Machine-learning estimates, not calculations

crystal, theory, remark, result
Pa-3 MgTe2(100) on Cmcm CsCuO(100), ML-r²SCAN+rVV10, -, work of separation per unit area 0.46 J/m²
Pm-3m Ni3Si(100) on Im-3m W(100), ML-r²SCAN+rVV10, -, work of separation per unit area 5.43 J/m²
cubic RuSi(110)/orthorhombic LiC(101) interface, ML-r²SCAN+rVV10, -, work of separation per unit area 1.37 J/m²
P63/mmc Ti(0001) on P63mc InN(10-10), ML-r²SCAN+rVV10, this method failed a lab check: work of separation, work of separation per unit area 4.11 J/m²
hexagonal MoS₂(0001)/tetragonal TlInTe₂(110) interface, ML-r²SCAN+rVV10, -, work of separation per unit area 0.26 J/m²
rhombohedral Cs₂O(10-14)/triclinic Nb₂Se₉(001) interface, ML-r²SCAN+rVV10, -, work of separation per unit area 0.54 J/m²
Bi(0001)/O-ended PtCoO₂(0001) (delafossite structure), ML-r²SCAN+rVV10, "this method has passed no lab check, and failed one on pairs that react", interface separation energy 1.51 J/m²
trigonal TiTe₂(0001)/rhombohedral Ba₃As₂O₈(0001) interface, ML-r²SCAN+rVV10, this method failed a lab check: work of separation, work of separation per unit area 0.25 J/m²
cubic TmAu(100)/cubic Nb₃Pt(110) interface, ML-r²SCAN+rVV10, -, work of separation per unit area 3.84 J/m²
cubic TbMg(100)/cubic Mo₃Ga(100) interface, ML-r²SCAN+rVV10, -, work of separation per unit area 3.23 J/m²
cubic Co₂FeSi(110)/tetragonal CuInSe₂(110) interface, ML-r²SCAN+rVV10, this method failed a lab check: work of separation, work of separation per unit area 1.97 J/m²
cubic Ag(111)/hexagonal YGa₂(11-20) interface, ML-r²SCAN+rVV10, -, work of separation per unit area 2.14 J/m²